Estimated by a model fitted to DFT

Within ML-estimated HSE, the Ge_Hf–H_i complex in ordered Hf0.5Zr0.5O2 in Pc (ordered alloy phase) is found to have an association energy (positive if bound) for neutral pair from neutral constituents of 1.33 eV.